Approximate values: calculated results with some random noise added.

The E$_b$ for Fermi energy at mid-gap (positive means attraction) for a C–F defect pair ($\mathrm{C_{O}}$–$\mathrm{F_{O}}$) in HfZrO$_4$ (HZO) (Pc, alloy in an ordered configuration) (remark: the host may rearrange around C_O–F_O(+5); the host may rearrange around C_O(+4)), according to approximate HSE06, is about -0.35 eV.
In the case of an Al–Zr defect pair ($\mathrm{Al_{Sc}}$–$\mathrm{Zr_{Sc}}$) in cubic scandia (Ia-3), the E$_b$ for $\mathrm{Al_{Sc}}^{0}$ + $\mathrm{Zr_{Sc}}^{-}$ → ($\mathrm{Al_{Sc}}$–$\mathrm{Zr_{Sc}}$)$^{-}$ (positive means attraction) from approximate HSE06 is about 0.30 eV.
Density functional theory with approximate HSE06 puts the E$_b$ for $\mathrm{Sn_{Ge}}^{0}$ + $\mathrm{V_{Ge}}^{2-}$ → ($\mathrm{Sn_{Ge}}$–$\mathrm{V_{Ge}}$)$^{2-}$ (positive means attraction) for a Sn–vacancy defect pair ($\mathrm{Sn_{Ge}}$–$\mathrm{V_{Ge}}$) in zinc blende SiGe (F-43m, alloy in an ordered configuration) (remark: Sn_Ge–v_Ge(-2) can rearrange into a lower defect; Sn_Ge(0) can rearrange into a lower defect; v_Ge(-2) can rearrange into a lower defect) at 0.6 eV.
Entry for O on C's site next to Ti on Si's site in 4H-SiC (P63mc): approximate HSE06 E$_b$ for Fermi energy at the valence band edge (positive means attraction) = about 1.14 eV.
What does approximate r2SCAN give for the E$_b$ for $\mathrm{Al_{Ga}}^{0}$ + $\mathrm{Sn_{Ga}}^{+}$ → ($\mathrm{Al_{Ga}}$–$\mathrm{Sn_{Ga}}$)$^{+}$ (positive means attraction) of an Al–Sn defect pair ($\mathrm{Al_{Ga}}$–$\mathrm{Sn_{Ga}}$) in hexagonal gallium(III) nitride? 0.08 eV.
If you need the E$_b$ for $\mathrm{O_{C}}^{+}$ + $\mathrm{Sn_{C}}^{0}$ → ($\mathrm{O_{C}}$–$\mathrm{Sn_{C}}$)$^{+}$ (positive means attraction) for an O–Sn defect pair ($\mathrm{O_{C}}$–$\mathrm{Sn_{C}}$) in diamond (carbon), approximate HSE06 gives about 2.97 eV.
With approximate HSE06, the E$_b$ for $\mathrm{H_{i}}^{-}$ + $\mathrm{H_{i}}^{+}$ → ($\mathrm{H_{i}}$–$\mathrm{H_{i}}$)$^{0}$ (positive means attraction) for a H–H defect pair ($\mathrm{H_{i}}$–$\mathrm{H_{i}}$) in wurtzite beryllia is 2.53 eV.
Q: What is the approximate r2SCAN E$_b$ for $\mathrm{Be_{Si}}^{2-}$ + $\mathrm{Sc_{Si}}^{-}$ → ($\mathrm{Be_{Si}}$–$\mathrm{Sc_{Si}}$)$^{3-}$ (positive means attraction) for Be on Si's site next to Sc on Si's site in 4H-SiC (P63mc) (remark: Be_Si–Sc_Si can rearrange into a lower defect)? A: -1.25 eV.
Here the E$_b$ for $\mathrm{F_{O}}^{+}$ + $\mathrm{Ti_{Zr}}^{0}$ → ($\mathrm{F_{O}}$–$\mathrm{Ti_{Zr}}$)$^{+}$ (positive means attraction) for a F–Ti defect pair ($\mathrm{F_{O}}$–$\mathrm{Ti_{Zr}}$) in monoclinic zirconium dioxide is given by approximate PBE0 as about 0.3 eV.
With exchange and correlation described by approximate HSE06, the E$_b$ for $\mathrm{S_{Si}}^{0}$ + $\mathrm{Te_{Si}}^{0}$ → ($\mathrm{S_{Si}}$–$\mathrm{Te_{Si}}$)$^{0}$ (positive means attraction) for a S–Te defect pair ($\mathrm{S_{Si}}$–$\mathrm{Te_{Si}}$) in diamond cubic silicon is about 1.7 eV.
Approximate PBE0 | a C–C defect pair ($\mathrm{C_{N}}$–$\mathrm{C_{N}}$) in sinoite (disilicon dinitride oxide) | E$_b$ for $\mathrm{C_{N}}^{+}$ + $\mathrm{C_{N}}^{+}$ → ($\mathrm{C_{N}}$–$\mathrm{C_{N}}$)$^{2+}$ (positive means attraction) | about 1.1 eV
Going by approximate HSE06, the E$_b$ for Fermi level at the host's own trapped hole's level (positive means attraction) for a N–Ti defect pair ($\mathrm{N_{O}}$–$\mathrm{Ti_{Hf}}$) in polar orthorhombic hafnia (Pca2$_1$) (remark: the host may rearrange around N_O–Ti_Hf(+5); the host may rearrange around N_O(+7); N_O(+7) may not be converged; the host may rearrange around Ti_Hf(+2)) should be about 0.87 eV.
For a Ga–Ga defect pair ($\mathrm{Ga_{Mg}}$–$\mathrm{Ga_{Mg}}$) in periclase (magnesia), we find the approximate PBE0 E$_b$ for $\mathrm{Ga_{Mg}}^{-}$ + $\mathrm{Ga_{Mg}}^{+}$ → ($\mathrm{Ga_{Mg}}$–$\mathrm{Ga_{Mg}}$)$^{0}$ (positive means attraction) to be about 0.91 eV.
What does approximate HSE06 give for the E$_b$ for $\mathrm{Sr_{La}}^{-}$ + $\mathrm{V_{O}}^{2+}$ → ($\mathrm{Sr_{La}}$–$\mathrm{V_{O}}$)$^{+}$ (positive means attraction) of a Sr–vacancy defect pair ($\mathrm{Sr_{La}}$–$\mathrm{V_{O}}$) in hexagonal lanthana? 0.7 eV.
Here the E$_b$ for Fermi energy at mid-gap (positive means attraction) for a Be–H defect pair ($\mathrm{Be_{B}}$–$\mathrm{H_{i}}$) in c-boron arsenide is given by approximate HSE06 as about 0.8 eV.
Result for a B–Si defect pair ($\mathrm{B_{C}}$–$\mathrm{Si_{C}}$) in C (carbon) (Fd-3m), approximate HSE06 level, E$_b$ for $\mathrm{B_{C}}^{-}$ + $\mathrm{Si_{C}}^{0}$ + 2 h⁺ → ($\mathrm{B_{C}}$–$\mathrm{Si_{C}}$)$^{+}$ (positive means attraction): 1.23 eV.
Next is N on O's site next to Zn on Ga's site in β-Ga2O3 (C2/m) (remark: N_O–Zn_Ga(+1) is lower with its parts further apart; N_O–Zn_Ga(+1) has rearranged away from the named sites; the host may rearrange around N_O–Zn_Ga(+1)), where approximate HSE06 puts the E$_b$ for $\mathrm{N_{O}}^{2+}$ + $\mathrm{Zn_{Ga}}^{-}$ → ($\mathrm{N_{O}}$–$\mathrm{Zn_{Ga}}$)$^{+}$ (positive means attraction) at about 1.06 eV.
